Estimates, from a fitted model

compound | ML-estimated thermal conductivity k [W/(m K)]
Sr2Cr2SnO9 | 2.2
Co₂Sb₂Se₃ | 2.7
ScSiTe3 | 1.8
EuTe₀.₂₁S₀.₇₉ | 2.2
YCu₆In₇O₁₈ | 3.4
In₆O | 8
SiIrSe₃ | 5.4
Sc₁.₀₃Yb₀.₉₇Si₂O₇ | 5.0